ML estimates for materials that may not exist (not simulated directly).

| crystal | theory | interfacial energy [J m-2] |
|---|---|---|
| V3Pd contact on c-BN(001) | ML-r²SCAN | 3.14 |
| TiAl2 contact on GaP(001) | ML-r²SCAN | 0.72 |
| PdGe contact on GaN(000-1) | ML-r²SCAN | 1.57 |
| Pt2Te3 contact on β-Ga2O3(100) | ML-r²SCAN | 1.23 |
| Pd3P on AlSb(001) | ML-r²SCAN | -0.04 |
| VPd2 contact on Si(001), with Mg segregated at the interface | ML-r²SCAN | -0.54 |
| ZrC contact on GaN(10-10) | ML-r²SCAN | 1.24 |
| Zr2Ag on BP(110) | ML-r²SCAN | -0.24 |
| Co contact on AlGaSb2(001) | ML-r²SCAN | 1.56 |
| PdCu contact on Ga2AsP(110) | ML-r²SCAN | 0.07 |
| NiAs2 contact on Ge(001) | ML-r²SCAN | 0.92 |
| Hf3Rh5 contact on Ge(111) | ML-r²SCAN | 0.59 |